About these data: all values are estimated by a machine-learned model of the named method and are neither calculated nor measured. Some random noise has been added.

System: the Mo_i defect at the boundary between silicon(110) and a film of strontium (fcc) (remark: an idealized interface); functional: ML-estimated r²SCAN; segregation energy per atom (most stable interface position minus a position inside the semiconductor): -1.4 eV.
The short answer is that the ML-estimated r²SCAN bulk-to-interface transfer energy (dopant energy at the best interface site minus that in the semiconductor) for the Be-on-Si substitution at the junction of gallium (α-gallium) and silicon(100) (remark: an idealized interface) is -1.34 eV.
The value we adopt for the ML-estimated HSE complex binding energy for neutral defects (positive means attraction) of S on Ge's site next to interstitial Ta in zinc-blende SiGe (F-43m, an ordered alloy) is about 1.63 eV.
What does ML-estimated r²SCAN give for the relaxed work of separation (cost per unit area of detaching the film, with the impurity on the more favourable face) of the rhodium(111)/gallium oxide (010) (β-gallia structure) boundary decorated with 0.14 ML of O (remark: not checked against measurements)? about 1.10 J m⁻².
The value we adopt for the ML-estimated r²SCAN interface segregation energy (referenced to the dopant inside the semiconductor, negative if the best interface site attracts it) of the Nb interstitial at an interface site in the trichromium silicide/silicon(110) stack (remark: an idealized interface) is -2.4 eV.
In the ML-estimated r²SCAN description of Si-ended pentatungsten trisilicide (110) (W5Si3 type) coated with copper(111), with 4.5e14 F atoms per square centimetre at the boundary (remark: not checked against measurements), the separation energy per unit area (after relaxation, impurity kept on the side that minimizes the energy) is about 1.0 J m⁻².
At the ML-estimated r²SCAN level, the work of separation (relaxed separated slabs minus the joined interface, per unit area, with the impurity on its preferred side) for the indium(101)/Hf-ended hafnium diboride (0001) (aluminium diboride type) junction incorporating 0.25 ML of F (remark: not checked against measurements) is about 1.86 J m⁻².
